# Estimates from a network trained on simulations for materials that may not exist

At the ML-HSE06 on a learned potential's paths level, vacancy-mediated cadmium self-diffusion in MgCd$_{6}$Hg$_{2}$Se$_{9}$ (P2$_{1}$2$_{1}$2$_{1}$) (ion charge: 2, path: the easiest) shows an E$_{mig}$ of 0.8 eV.
According to ML-r²SCAN on a learned potential's paths, interstitial cadmium diffusion in CdNb2O11TiW (I4_1/a) (ion charge: 2, path: the easiest) has an E$_{mig}$ of 0.9 eV.
At the ML-r²SCAN on a learned potential's paths level, vacancy-mediated platinum self-diffusion in Pt$_{3}$CTe (P$\bar{3}$) (path: the easiest) shows an E$_{mig}$ of 1.3 eV.
According to ML-r²SCAN on a learned potential's paths, As migration by the vacancy mechanism in DyAs2 (P6/mmm) (path: the easiest) has an E$_{mig}$ of 0.4 eV.
At the ML-HSE06 on a learned potential's paths level, vacancy-mediated oxygen self-diffusion in ordered Hf$_{0.25}$Zr$_{0.75}$O$_{2}$ (I$\bar{4}$2m) (ion charge: -2, path: the easiest) shows an E$_{mig}$ of 0.4 eV.
According to ML-r²SCAN on a learned potential's paths, diffusion of interstitial rubidium in RbKGeS$_{3}$ (C2/m) (ion charge: 2, path: the easiest) has an E$_{mig}$ of 0.3 eV.
According to ML-HSE06 on a learned potential's paths, vacancy-mediated nitrogen self-diffusion in Ce$_{3}$N$_{4}$ (R$\bar{3}$m) (ion charge: 2, path: the easiest) has an E$_{mig}$ of 0.9 eV.
At the ML-r²SCAN on a learned potential's paths level, N migration by the vacancy mechanism in Ti10NbMo2CN12 (P4/mmm) (path: the easiest) shows an E$_{mig}$ of 2.5 eV.
According to ML-r²SCAN on a learned potential's paths, vacancy-mediated aluminum self-diffusion in Mg$_{2}$Al$_{4}$In$_{8}$Ga (I4/mcm) (path: the easiest) has an E$_{mig}$ of 0.7 eV.
At the ML-HSE06 on a learned potential's paths level, vacancy-mediated molybdenum self-diffusion in Ba$_{3}$Y$_{2}$MoO$_{9}$ (Immm) (ion charge: 1, path: the easiest) shows an E$_{mig}$ of 2.8 eV.
At the ML-HSE06 on a learned potential's paths level, vacancy-mediated zirconium self-diffusion in ZrP$_{2}$Se$_{6}$ (R3) (ion charge: 2, path: the easiest) shows an E$_{mig}$ of 1.4 eV.
At the ML-r²SCAN on a learned potential's paths level, diffusion of interstitial scandium in BiScTe$_{3}$ (R3c) (ion charge: 3, path: the easiest) shows an E$_{mig}$ of 1.4 eV.